Surrogate-model predictions

Task: estimate the ML-HSE06 result for the P_O substitutional defect directly beside Zr substituting for Y in bixbyite Y2O3 (remark: shallow levels aren't counted).
Answer: +4/+2 ionization level above the VBM 1.99 eV

Q: What does ML-r2SCAN give for Li(C) diffusing via V(C) in charge state -2 in 3C-SiC?
A: The kinetic barrier to long-range diffusion is 4.68 eV.

Q: What does surrogate r2SCAN give for mobile interstitial N [0] in MgO (rock-salt)?
A: The diffusion barrier is 1.54 eV.

Task: estimate the estimated HSE06 result for Ga on As's site next to interstitial Fe in zinc-blende GaAs.
Answer: neutral-state association energy 1.33 eV